# ML estimates for materials that may not exist

ScCoSi₂ (Cmcm, orthorhombic), Co–Si exchange defect, charge: 0; ML-r²SCAN; energy to exchange two nearby atoms 0.93 eV
Ag₂DyBiSe₄ (I-4, tetragonal), Bi–Dy exchange defect, charge: 0; ML-r²SCAN; energy to exchange two nearby atoms 0.10 eV
Ca3DyAl2FeO9 (C2/m), Ca and Al on each other's sites, charge: 0; ML-r²SCAN; energy to exchange two nearby atoms 2.70 eV
Sc2Ge2O7 (C2/m), Ge and Sc on each other's sites, charge: 0; ML-r²SCAN; energy to exchange two nearby atoms 2.15 eV
TiCo₂P (I4₁/amd, tetragonal), Co–Ti exchange defect, charge: 0; ML-r²SCAN; energy to exchange two nearby atoms 2.60 eV
V₄ZnCdO₁₂ (P-1, triclinic), cadmium–vanadium anti-site defect pair, charge: 0; ML-r2SCAN+U; energy to exchange two nearby atoms 2.79 eV
LuNb₄O₈ (P-6m2, hexagonal), Nb–Lu exchange defect, charge: 0; ML-r²SCAN; energy to exchange two nearby atoms 3.20 eV
ScIn₇N₈ (Cm, monoclinic), In–Sc exchange defect, charge: 0; ML-r²SCAN; energy to exchange two nearby atoms -0.36 eV
Ta₃Ga₃Bi (Fd-3m, cubic), Ga–Ta exchange defect, charge: 0; ML-r²SCAN; energy to exchange two nearby atoms 1.72 eV
LiCd₂InS₄ (Pmn2₁, orthorhombic), Li–Cd exchange defect, charge: 0; ML-r2SCAN+rVV10; energy to exchange two nearby atoms 0.32 eV
Ta₄Ni₂C (Fd-3m, cubic), Ni–Ta exchange defect, charge: 0; ML-r²SCAN; energy to exchange two nearby atoms 2.19 eV
Ca6Bi3O2 (I4/mmm), Bi and Ca on each other's sites, charge: 0; ML-r²SCAN; energy to exchange two nearby atoms 4.95 eV
Zr3CoIn (C2/m), Zr and Co on each other's sites, charge: 0; ML-r²SCAN; energy to exchange two nearby atoms 1.89 eV
HfTi₅F₅ (C2/m, monoclinic), Hf–Ti exchange defect, charge: 0; ML-r²SCAN; energy to exchange two nearby atoms 0.42 eV
Pd3ZnIn2 (P4/mmm), Zn and Pd on each other's sites, charge: 0; ML-r²SCAN; energy to exchange two nearby atoms 0.62 eV
In₄Si₄Ag₄H₆S₁₃ (P2₁, monoclinic), Ag–In exchange defect, charge: 0; ML-r2SCAN+rVV10; energy to exchange two nearby atoms 0.89 eV
Cs₄Al₂S₅ (P-1, triclinic), Cs–S exchange defect, charge: 0; ML-r²SCAN; energy to exchange two nearby atoms 3.52 eV
Fe₃Ge (P6₃/mmc, hexagonal), Fe–Ge exchange defect, charge: 0; ML-r²SCAN; energy to exchange two nearby atoms 1.63 eV
TaWRe (I4mm), Re and W on each other's sites, charge: 0; ML-r²SCAN; energy to exchange two nearby atoms -0.04 eV
AlTi₃Ag₂ (P6₃/mmc, hexagonal), Al–Ti exchange defect, charge: 0; ML-r²SCAN; energy to exchange two nearby atoms 0.52 eV
Ca₂La₂TeSe₃ (R-3m, rhombohedral), La–Te exchange defect, charge: 0; ML-r2SCAN+rVV10; energy to exchange two nearby atoms 6.69 eV
RbSbTeO6 (P312), Sb and Te on each other's sites, charge: 0; ML-r²SCAN; energy to exchange two nearby atoms 0.71 eV
HoTlCd₁₄Hg₂Te₂₀ (F-43m, cubic), Cd–Hg exchange defect, charge: 0; ML-r2SCAN+rVV10; energy to exchange two nearby atoms -0.14 eV
AuScSe₂ (R-3m, rhombohedral), Sc–Au exchange defect, charge: 0; ML-r2SCAN+rVV10; energy to exchange two nearby atoms 2.99 eV
BiTeS₄ (C2, monoclinic), Bi–Te exchange defect, charge: 0; ML-r²SCAN; energy to exchange two nearby atoms -0.02 eV
SmCoSi (P4/nmm), Co and Si on each other's sites, charge: 0; ML-r²SCAN; energy to exchange two nearby atoms 2.96 eV
Sc₄MgCo (F-43m, cubic), Co–Sc exchange defect, charge: 0; ML-r²SCAN; energy to exchange two nearby atoms 1.93 eV
Hf₃Pt₃C₅ (P6₃/mmc, hexagonal), Pt–Hf exchange defect, charge: 0; ML-r²SCAN; energy to exchange two nearby atoms 3.84 eV
K2NaP (P63/mmc), K and Na on each other's sites, charge: 0; ML-r²SCAN; energy to exchange two nearby atoms 0.31 eV
BaSnNbN₃ (P2₁2₁2₁, orthorhombic), Ba–N exchange defect, charge: 0; ML-r²SCAN; energy to exchange two nearby atoms 5.38 eV
Y₄Ga₂O₉ (P2₁/c, monoclinic), Ga–Y exchange defect, charge: 0; ML-r²SCAN; energy to exchange two nearby atoms 2.29 eV
Sb₂S₃ (Pnma, orthorhombic), Sb–S exchange defect, charge: 0; ML-r2SCAN+rVV10; energy to exchange two nearby atoms 2.43 eV